A fitted model's guesses for known or invented materials

Compound; Symmetry; Functional; E_form [eV per atom]
tetragonal TiAu4Si5; #123; ML-DFT (r2SCAN); 0.0
tetragonal Pt5AuCu4; #123; ML-DFT (r2SCAN); -0.1
cubic TlSm63; #225; ML-DFT (r2SCAN); 0.0
Sr3SnH2; Cmcm; ML-r²SCAN+rVV10; -0.7
rhombohedral ZrTl3FeSb3S9; #166; ML-r²SCAN+rVV10; -0.6
triclinic Pt2Se; #2; ML-r²SCAN+rVV10; -0.2
tetragonal Sr2Pt; #136; ML-DFT (r2SCAN); -0.7
orthorhombic Zr2Mn5GaSi3; #63; ML-DFT (r2SCAN); -0.5
tetragonal SrLa7Ge8Pt8; #109; ML-DFT (r2SCAN); -1.1
triclinic Al2Si4O11; #2; ML-r²SCAN+rVV10; -3.1
hexagonal Co2TaGa; #194; ML-DFT (r2SCAN); -0.2
FeB2Ir2Pd2Se14; P4mm; ML-r²SCAN+rVV10; -0.2
rhombohedral WTeO6; #148; ML-hybrid DFT (HSE06); -1.4
Y3In2Cu6Pd3Pt4; P2/m; ML-DFT (r2SCAN); -0.6
Dy4Sb3Se; Cmmm; ML-DFT (r2SCAN); -1.6
orthorhombic Sr2YGaS5; #36; ML-DFT (r2SCAN); -2.0
tetragonal BaCuO2; #141; ML-r²SCAN+U; -1.8
orthorhombic PrAuZn; #62; ML-r²SCAN+rVV10; -0.7
triclinic KMnBr4; #2; ML-r²SCAN+U; -1.2
monoclinic ZrAl19Ni4Pd12; #6; ML-DFT (r2SCAN); -0.8
trigonal Mg6GaSi2; #164; ML-DFT (r2SCAN); -0.1
orthorhombic W10In3B3; #42; ML-DFT (r2SCAN); 0.0
tetragonal IrPd6Ag; #123; ML-DFT (r2SCAN); 0.0
orthorhombic MgUFeO(PO4)2; #62; ML-r²SCAN+U; -2.8
orthorhombic Tc2MnC; #63; ML-DFT (r2SCAN); 0.0
Rb2PbCdF6; P21/c; ML-DFT (r2SCAN); -2.7
hexagonal Ra4CuAsS3; #194; ML-r²SCANh; -1.8
triclinic C18H8F16I2N4; #2; ML-r²SCAN+rVV10; -0.7
monoclinic Ba4Te3F2; #12; ML-r²SCAN+rVV10; -2.7
Sc3Zr2In4; C2/m; ML-DFT (r2SCAN); -0.4
OsAs12O20; I23; ML-DFT (r2SCAN); -1.1
Sc5HfPt6; Amm2; ML-DFT (r2SCAN); -1.3